Rough figures, taken from calculations and perturbed at random.

The entry for He_i migration in zinc-blende GaP (F-43m, neutral) records the approximate HSE06 migration barrier (in all three dimensions) as about 1.0 eV.
Within approximate r2SCAN, the migration barrier (within the (0 0 1) plane) for Si_i migration in bulk 2H-WSe2 (P6_3/mmc, +2 charge state) comes to 1.5 eV.
What does approximate r2SCAN give for the migration barrier (in all three dimensions) of vacancy-assisted diffusion of substitutional zirconium on titanium sites in rock-salt TiC (Fm-3m) (remark: The C atoms round a vacancy of Ti can bond to each other in many ways, of which a search meets only some)? 5.74 eV.
Approximate r2SCAN | Au_i migration in wurtzite ZnO (P6_3mc, +1 charge state) | migration barrier (in all three dimensions) | 1.20 eV
In this work, the migration barrier (in all three dimensions) for As_i migration in zinc-blende BN (F-43m, +5 charge state) (remark: In r2SCAN a form with the displaced host atom further from the guest, or the host further rearranged, lies up to 1.0 eV below the lowest compact form) at the approximate r2SCAN level is about 7.3 eV.
The migration barrier (within the (0 0 1) plane) for As_i migration in bulk 2H-WSe2 (P6_3/mmc, +1 charge state, unpaired electrons: 2) (remark: r2SCAN's barrier changed by -0.17 eV from the smaller supercell to the larger, so it may not be converged in the cell's size), according to approximate HSE06, is about 0.25 eV.
The approximate r2SCAN prediction for the migration barrier (within the (0 0 1) plane) of Cr migration by the interstitial mechanism in BN (P63/mmc, hexagonal, charge +1, unpaired electrons: 5) is 0.45 eV.
Checked the approximate r2SCAN migration barrier (in all three dimensions) for Br_i migration in zinc-blende GaSb (F-43m, -1 charge state) (remark: In r2SCAN, at the highest saddle, a mostly filled level lies 0.26 eV above the host's conduction edge, so with that method's gap the defect may not hold this charge there) and got about 1.03 eV.
As for Au migration by the interstitial mechanism in ZrSiO4 (I41/amd, zircon-type, charge -1), the migration barrier (along [0 0 1]) with approximate HSE06 comes out at about 0.22 eV.
Question: For Br_i migration in β-Si3N4 (P6_3/m, +1 charge state), what is the migration barrier (along [0 0 1]) in approximate r2SCAN? Answer: 0.36 eV.
For Ag_i migration in β-Si3N4 (P6_3/m, +1 charge state), the migration barrier (along [0 0 1]) expected from approximate r2SCAN is 0.09 eV.
Evaluating the migration barrier (within the (0 0 1) plane) for Ni_i migration in wurtzite BeO (P6_3mc, neutral) with approximate HSE06 gives about 0.16 eV.
Approximate r2SCAN predicts the migration barrier (along [1 0 1]) for vacancy-assisted diffusion of substitutional tin on titanium sites in C54 TiSi2 (Fddd) to be about 3.78 eV.
We consider vacancy-assisted diffusion of substitutional copper on zinc sites in zinc-blende ZnS (F-43m, -2 charge state, unpaired electrons: 1), for which the approximate HSE06 migration barrier (in all three dimensions) is 1.42 eV.
At the approximate HSE06 level, the migration barrier (within the (0 0 1) plane) for vacancy-assisted diffusion of substitutional nitrogen on sulfur sites in bulk 2H-MoS2 (P6_3/mmc, +1 charge state) (remark: In r2SCAN, at the highest saddle, a mostly empty level lies below the host's valence edge, so the defect may not quite hold this charge there) is about 3.4 eV.
The table lists the approximate r2SCAN migration barrier (in all three dimensions) for Ru_i migration in zinc-blende GaAs (F-43m, neutral, unpaired electrons: 2) (remark: The search reached its limit of time before it had tried every likely hop, so a lower path is likelier than usual) as 0.31 eV.
The predicted migration barrier (along [0 0 1]) for Co migration by the interstitial mechanism in GeO2 (P3121, α-quartz, charge +2, unpaired electrons: 3), using approximate HSE06, is 0.4 eV.
For the migration barrier (within the (0 0 1) plane) for Pt_i migration in rhombohedral YOF (R-3m, +2 charge state) (remark: In r2SCAN the search met a form with two or more host atoms on other elements' sites, 2.5 eV under the path's top; The r2SCAN search in 96 sites also met a path whose top is at only about 2.0 eV), the approximate r2SCAN value is about 2.70 eV.
